# A fitted model's guesses for known or invented materials

In0.5625Ga0.4375As–Al0.75Ga0.25As0.5625Sb0.4375 heterointerface on a (001) In0.8125Al0.1875P substrate by ML-HSE06 + spin-orbit coupling (remark: this method failed a lab check) → hole barrier from the first layer into the second -0.02 eV
ScCuSrSeS2 in P4nc by ML-r²SCAN → hole mass 0.85 m_e
RbMnHfSe3 in Cmcm by ML-HSE06 → predicted band gap 0.00 eV
LiGe2P3 in Cmc21, O dopant on a P site by ML-r2SCAN with HSE06 band edges (remark: further charges may be stable) → transition level above valence band (0/-1) 0.93 eV
ruthenium in nickel at 700 K by ML-r²SCAN → free energy of segregation to grain boundaries -0.23 eV
SrNi(SeO4)2 in R-3, Sr migration by the vacancy mechanism, charge: 2, path: the easiest by ML-r2SCAN+U on a learned potential's paths → migration barrier 2.55 eV
Bi2In2RbCs5As2 in Cm by ML-r2SCAN+rVV10 → mean lattice thermal conductivity with one isotope of each element at 300 K by the Boltzmann equation in r2SCAN 0.287 W/(m K)
Ba in Mo at 450 K by ML-r²SCAN → free energy of segregation to grain boundaries -2.56 eV
amorphous zinc tin magnesium oxide (Zn0.46Sn0.45Mg0.09O1.45) by ML-r²SCAN (remark: a learned potential made the glass) → static dielectric constant 14.3
trigonal HfS2(0001)/hexagonal LiO(0001) interface by ML-r2SCAN+rVV10 (remark: this method failed a lab check) → work of separation 0.42 J/m²
Mg2GaAlS5 in Pmma by ML-r2SCAN+rVV10 → predicted band gap 2.32 eV
BiNi8 in Cmcm, (010) surface plane by ML-r²SCAN → surface energy 0.53 J/m2
ZnRhTb in Pnma, (001) surface plane by ML-r²SCAN → work function 3.34 eV
RhAl3S6 in P-4b2 by ML-r2SCAN+D4 → predicted band gap 1.21 eV
Zn24Sr7CoSe32 in Cmm2 by ML-r2SCAN+rVV10 → bulk modulus 56 GPa
cubic GaAs(110)/tetragonal CuGaSe2(101) by ML-r2SCAN+rVV10 with HSE06 band edges → valence offset (film less substrate) 0.30 eV
VInO4 in P2/c, F dopant on an O site, in the growth that favours it most by ML-r2SCAN with HSE06 band edges (remark: further charges may be stable) → formation energy with Fermi level in mid gap -0.81 eV
a-SiO2/(Gd,Eu)O_x/a-HfO2 (Gd:Eu = 75:25 in the interlayer) by ML-r²SCAN (remark: a learned potential made the glass; this method failed a lab check; the HfO2 is largely crystalline) → threshold shift -0.451 V
C3H7CdHf2NO2 in Pna21 by ML-r2SCAN+rVV10 → formation energy -0.88 eV/atom
Cu5AgAu4 in P4/mmm, (111) surface by an ML model of the study of adsorption in HSE06 (starting from r2SCAN+rVV10's structures) → adsorption energy of S by HSE06 -0.84 eV
TiZrTe in Cmmm, (021) surface plane by ML-r²SCAN → surface energy 1.03 J/m2
Zr3Si2Y in P4/mmm by ML-r²SCAN → predicted band gap 0.00 eV
BiSbO2S in C2/m, neutral vacancy on the Bi sublattice, Bi-rich by ML-r²SCAN → formation energy 3.59 eV
Mg2Zn4Ge2Ir3 in R-3, (10-14) surface plane by ML-RPBE → adsorption energy of CO by RPBE -1.59 eV